According to ML-r2SCAN+rVV10 with HSE06 band edges, R-3c Ti2O3(0001) on F-43m BeS(110) (remark: this method failed a lab check) has a Schottky barrier height for electrons of 0.98 eV.
According to ML-r2SCAN+rVV10 with HSE06 band edges, Fm-3m LaTe(100) on Fm-3m Na2Se(111), fit 2 (remark: this method failed a lab check) has a Schottky barrier height for electrons of 0.20 eV.